Approximate values from a learned model for real and hypothetical materials (not first-principles results):

A neutral vacancy on the Zn sublattice (V_Zn) in ZnCr2Te4 (Fd-3m) (Zn-rich) was studied in ML-r2SCAN+rVV10, where its formation energy before geometry optimization equals 1.53 eV. Within ML-r2SCAN meta-GGA, a neutral vacancy on the vanadium sublattice (v_V) in V5Nb3 (I4/mcm) (V-rich) is found to have a formation energy before geometry optimization of 2.52 eV. A neutral vacancy on the U sublattice (V_U) in URuB4 (Pbam) (U-rich) was studied in ML-r2SCAN meta-GGA, where its formation energy before geometry optimization equals 4.32 eV. A neutral vacancy on the Mo sublattice (V_Mo) in MoNi2 (Fd-3m) (Mo-rich) was studied in ML-r2SCAN meta-GGA, where its formation energy before geometry optimization equals 2.34 eV. A neutral vacancy on the Br sublattice (V_Br) in Ba8As4Br3Cl (R-3m) (Br-rich) was studied in ML-r2SCAN+rVV10, where its formation energy before geometry optimization equals 4.31 eV. Within ML-r2SCAN meta-GGA, a neutral vacancy on the Ga sublattice (V_Ga) in Ca5Ga2 (Ibam) (Ga-rich) is found to have a formation energy before geometry optimization of 2.17 eV. A neutral Co vacancy in CoPd7Si8 (P-1) (Co-rich) was studied in ML-r2SCAN meta-GGA, where its formation energy before geometry optimization equals 2.13 eV. Within ML-r2SCAN meta-GGA, a neutral vacancy on the Br sublattice (V_Br) in LaY2Br5 (Pmm2) (Br-rich) is found to have a formation energy before geometry optimization of 3.77 eV. A neutral In vacancy in O16H12In2N8 (P-1) (In-rich) was studied in ML-r2SCAN+rVV10, where its formation energy before geometry optimization equals 10.7 eV. Within ML-r2SCAN+rVV10, a neutral vacancy on the Hf sublattice (V_Hf) in MgHf3O (Pm-3m) (Hf-rich) is found to have a formation energy before geometry optimization of 2.07 eV. A neutral vacancy on the Zr sublattice (V_Zr) in SmZrHgTl (F-43m) (Zr-rich) was studied in ML-r2SCAN meta-GGA, where its formation energy before geometry optimization equals 0.93 eV. A neutral vacancy on the Ag sublattice (V_Ag) in PdAg (Pnma) (Ag-rich) was studied in ML-r2SCAN meta-GGA, where its formation energy before geometry optimization equals 1.39 eV.